Surrogate-model predictions

compound	space group	case	method	remark	result
wurtzite aluminum nitride	P6_3mc	bromine-magnesium pair (Br_N–Mg_Al)	surrogate hybrid DFT (HSE06)	-	complex binding energy (Fermi energy at the valence band edge, positive means attraction) 0.82 eV
InGaZnO4	P2/m	Al on In's site next to Al on Zn's site, an ordered alloy	ML-estimated hybrid DFT (HSE06)	-	complex binding energy (Al_In[0] + Al_Zn[+1] → (Al_In–Al_Zn)[+1], positive means attraction) -0.01 eV
wurtzite gallium nitride	P6_3mc	yttrium-hydrogen pair (Y_Ga–H_i)	ML-estimated hybrid DFT (HSE06)	shallow levels aren't counted	transition level ε(+1/−1) measured from the VBM 2.83 eV
zinc telluride	F-43m	vanadium interstitial migration, zinc-blende, 2+ charge state	ML-predicted DFT (r2SCAN)	-	migration barrier 1.23 eV
h-boron nitride	-	chlorine-rhenium pair (Cl_N–Re_B)	surrogate hybrid DFT (HSE06)	-	complex binding energy (Cl_N[0] + Re_B[0] → (Cl_N–Re_B)[0], positive means attraction) 3.26 eV
rutile SnO2	P42/mnm	F on O's site next to S on O's site	ML-estimated hybrid DFT (HSE06)	shallow levels aren't counted	transition level ε(+5/+3) measured from the VBM 0.55 eV
zinc-blende indium phosphide	-	arsenic-phosphorus pair (As_In–P_In)	ML-estimated hybrid DFT (HSE06)	shallow levels aren't counted	transition level ε(+2/+1) measured from the VBM 0.94 eV
baddeleyite-type hafnium oxide	-	pair made of nitrogen incorporated on the oxygen sublattice and vanadium in an interstitial position	ML-estimated hybrid DFT (HSE06)	-	complex binding energy (N_O[+4] + vanadium_i[+3] → (N_O–vanadium_i)[+7], positive means attraction) -1.98 eV
bixbyite In2O3	Ia-3	F on O's site next to interstitial Ni	ML-estimated hybrid DFT (HSE06)	shallow levels aren't counted	transition level ε(+3/+2) measured from the VBM 1.66 eV
silicon-I	-	selenium-chromium pair (Se_Si–Cr_i)	ML-hybrid DFT (HSE06)	shallow levels aren't counted	transition level ε(+1/0) measured from the VBM 1.03 eV
YF3	Pnma	Nb migration by the interstitial mechanism, orthorhombic, charge +5	ML-predicted hybrid DFT (HSE06)	-	migration barrier 2.47 eV
diamond (carbon)	-	arsenic-hydrogen pair (As_C–H_C)	ML-estimated hybrid DFT (HSE06)	-	complex binding energy (As_C[+1] + H_C[−3] → (As_C–H_C)[−2], positive means attraction) 5 eV
3C-silicon carbide	F-43m	antimony-fluorine pair (Sb_C–F_i)	estimated hybrid DFT (HSE06)	shallow levels aren't counted	transition level ε(+2/0) measured from the VBM 0.33 eV
hexagonal lanthanum oxide	P-3m1	beryllium-carbon pair (Be_La–C_O)	ML-hybrid DFT (HSE06)	-	complex binding energy (Fermi energy at mid-gap, positive means attraction) 3 eV
2H-tungsten diselenide	P6_3/mmc	cadmium-manganese pair (Cd_W–Mn_i)	ML-estimated hybrid DFT (HSE06)	-	complex binding energy (Fermi energy at the conduction band edge, positive means attraction) 1.81 eV
MgO	Fm-3m	vacancy of Mg next to interstitial Be	ML-estimated hybrid DFT (HSE06)	-	complex binding energy (V_Mg[−1] + Be_i[+2] → (V_Mg–Be_i)[+1], positive means attraction) 3.03 eV
β-silicon nitride	-	selenium-oxygen pair (Se_N–O_i)	ML-hybrid DFT (HSE06)	-	complex binding energy (Se_N[+1] + O_i[0] → (Se_N–O_i)[+1], positive means attraction) 0.4 eV
TiO2	P42/mnm	vanadium migration by the interstitial mechanism, rutile, charge +3	estimated DFT (r2SCAN)	-	migration barrier 0.93 eV
2H-WS2	P63/mmc	Se on S's site next to interstitial O	surrogate hybrid DFT (HSE06)	shallow levels aren't counted	transition level ε(0/−2) measured from the VBM 1.19 eV
cuprous oxide	Pn-3m	sodium-iron pair (Na_Cu–Fe_i)	ML-hybrid DFT (HSE06)	shallow levels aren't counted	transition level ε(+1/0) measured from the VBM 1.69 eV
zinc-blende SiGe	F-43m	Bi on Ge's site next to P on Ge's site, an ordered alloy	ML-hybrid DFT (HSE06)	-	complex binding energy (Bi_Ge[+1] + P_Ge[+1] + 2 e⁻ → (Bi_Ge–P_Ge)[0], positive means attraction) 0.19 eV
alpha-alumina	-	carbon-cadmium pair (C_O–Cd_Al)	ML-estimated hybrid DFT (HSE06)	shallow levels aren't counted	transition level ε(+5/+3) measured from the VBM 1.31 eV
ZnO	P63mc	Pd migration by the interstitial mechanism, wurtzite, charge +2	ML-estimated hybrid DFT (HSE06)	-	migration barrier 1.04 eV
calcium fluoride	Fm-3m	vacancy-assisted diffusion of substitutional sulfur on fluorine sites, fluorite-type, neutral charge state	estimated hybrid DFT (HSE06)	-	migration barrier 1.8 eV
beta-gallium oxide	C2/m	chlorine-beryllium pair (Cl_O–Be_i)	estimated hybrid DFT (HSE06)	-	complex binding energy (neutral pair from neutral constituents, positive means attraction) 0.05 eV
CuAu-type In0.5Ga0.5As	-	aluminum-tungsten pair (Al_Ga–W_Ga), an ordered alloy	ML-predicted hybrid DFT (HSE06)	-	complex binding energy (neutral pair from neutral constituents, positive means attraction) -0.02 eV
zirconia	P4_2/nmc	vacancy-assisted diffusion of substitutional iodine on oxygen sites, tetragonal, 3+ charge state	ML-DFT (r2SCAN)	-	migration barrier 2.06 eV
cubic ceria	-	arsenic-arsenic pair (As_Ce–As_Ce)	ML-hybrid DFT (HSE06)	-	complex binding energy (As_Ce[−1] + As_Ce[−1] → (As_Ce–As_Ce)[−2], positive means attraction) 0.54 eV
cubic yttrium oxide	-	calcium-lithium pair (Ca_Y–Li_Y)	ML-estimated hybrid DFT (HSE06)	-	complex binding energy (Ca_Y[−1] + Li_Y[−1] → (Ca_Y–Li_Y)[−2], positive means attraction) 0.07 eV
lanthanum aluminate	R-3c	tantalum interstitial migration, rhombohedral, neutral charge state	estimated DFT (r2SCAN)	-	migration barrier 1.57 eV